Machine-learning estimates for materials that may not exist.

Compound  Symmetry  Case  Method  Remark  Result
Fe1 Lu2 Ni3 O12 Sn2  No. 2  -  ML-HSE06  -  electronic contribution to the dielectric constant 5.41
Fe1 O1  No. 29  Fe self-interstitial (Fe_i)  ML-HSE06  further charges may be stable  (0/-) CTL above the VBM 2.09 eV